compound, theory, remark, estimated Eg (Tauc) [eV]
melt-quenched amorphous Hf0.79Zr0.14Ti0.07Ox, ML-r2SCAN with HSE06's shift, a learned potential made the glass; this method failed a lab check, 4.54
amorphous Ge16S47Te37, ML-r2SCAN with HSE06's shift, a learned potential made the glass; this method failed a lab check, 1.00